According to ML-r2SCAN, Nb₂SiNiIr₈ [R3̄m] has a real part of the dielectric constant at a wavelength of 633 nm of 8.3.
At the ML-r2SCAN+rVV10 level, an AgMg (110)/ZnWO₄ (010) stack (remark: this method failed a lab check) shows a Young's contact angle of 86 degrees.
According to ML-r2SCAN, La₃VO₆ [Cmc2₁] has an elastic constant C11 of 186 GPa.
According to ML-r2SCAN+rVV10, Sc₂BiB₃O₉ [R3̄] (at 300 K) has an upper cut-off frequency enclosing 50% of the integrated spectral thermal conductivity κ(ω) of 64.5 cm⁻¹.
At the ML-r2SCAN+U level, TcGaO(PO₄) [P2₁/c] shows a modulus of hydrostatic compression of 123 GPa.
According to ML-r2SCAN, Nb₃Ni₄Ga [P4/mmm] has a modulus of hydrostatic compression of 200 GPa.
According to ML-r2SCAN, Ti₄InGeC₂ [P6̄m2] has a Debye sound velocity vD of 4.78 km/s.
At the ML-r2SCAN level, Zr₅Ti₁₅Cu₁₆W₄ [P1] shows a transport spin polarization of -2 %.